Machine-learning estimates, not calculations

Compound, Symmetry, System, Theory, Result
In2O3, Ia-3, "migration of interstitial Si, bixbyite, charge 0", surrogate HSE06, long-range migration barrier 1.42 eV
BeO, -, "Ga on Be moving with a neighbouring V_Be with charge -1, wurtzite", estimated r2SCAN, migration barrier 2.03 eV